Rough figures, taken from calculations and perturbed at random

According to approximate DFT-HSE06, the (F_O–Hᵢ) defect complex in alpha-alumina (R-3c) has an E_bind (positive if bound) for (F_O-Hᵢ) (q = 0) from F_O (q = +1) + Hᵢ (q = -1) of 0.95 eV.

According to approximate DFT-HSE06, Ge on Al's site next to Ge on Al's site in wurtzite AlN (P63mc) (remark: the host may rearrange around Ge_Al–Ge_Al(-2)) has an E_bind (positive if bound) for (Ge_Al-Ge_Al) (q = -2) from Ge_Al (q = -1) + Ge_Al (q = -1) of 0.28 eV.

According to approximate DFT-HSE06, Si on Ga's site next to interstitial F in InGaZnO4 (P2/m) (an ordered alloy) (remark: Si_Ga–F_i(0) can rearrange into a lower defect; Si_Ga–F_i can rearrange into a lower defect; F_i can rearrange into a lower defect) has an E_bind (positive if bound) for (Si_Ga-Fᵢ) (q = 0) from Si_Ga (q = +1) + Fᵢ (q = -1) of 0.18 eV.

At the approximate DFT-HSE06 level, the (N_S–Ta_Mo) defect complex in 2H-molybdenum disulfide (P6₃/mmc) shows an E_bind (positive if bound) for (N_S-Ta_Mo) (q = 0) from N_S (q = 0) + Ta_Mo (q = -1) + h⁺ of 0.48 eV.

At the approximate DFT-HSE06 level, the (Ga_Si–Ga_Si) defect complex in Si (silicon) shows an E_bind (positive if bound) for neutral pair from neutral constituents of 0.86 eV.

At the approximate DFT-HSE06 level, Sn on In's site next to interstitial H in CuAu-I ordered InGaAs2 (P-4m2) (an ordered alloy) shows an E_bind (positive if bound) for neutral pair from neutral constituents of -0.09 eV.

According to approximate DFT-HSE06, the (P_Si–Nᵢ) defect complex in 4H-silicon carbide (remark: N_i can rearrange into a lower defect) has an E_bind (positive if bound) for E_F at midgap of 0.53 eV.

According to approximate DFT-HSE06, F on O's site next to Ti on Ga's site in β-Ga2O3 (C2/m) has an E_bind (positive if bound) for neutral pair from neutral constituents of 0.16 eV.

According to approximate DFT-HSE06, the (Al_Hf–La_Zr) defect complex in ordered Hf₀.₅Zr₀.₅O₂ (Pc) (ordered arrangement of the alloy atoms) (remark: Al_Hf–La_Zr(0) can rearrange into a lower defect; the host may rearrange around Al_Hf–La_Zr(0); Al_Hf–La_Zr can rearrange into a lower defect) has an E_bind (positive if bound) for neutral pair from neutral constituents of 1.02 eV.

At the approximate DFT-HSE06 level, the (S_C–Cᵢ) defect complex in C (carbon) (Fd-3m) shows an E_bind (positive if bound) for E_F at the VBM of 0.15 eV.

At the approximate DFT-HSE06 level, the (Al_Ti–Y_Ti) defect complex in anatase (titanium dioxide) (remark: the host may rearrange around Y_Ti(+1)) shows an E_bind (positive if bound) for (Al_Ti-Y_Ti) (q = 0) from Al_Ti (q = -1) + Y_Ti (q = +1) of 0.96 eV.

According to approximate DFT-HSE06, the (C_Si–O_N) defect complex in beta-silicon nitride (remark: the host may rearrange around O_N(0)) has an E_bind (positive if bound) for neutral pair from neutral constituents of 2.5 eV.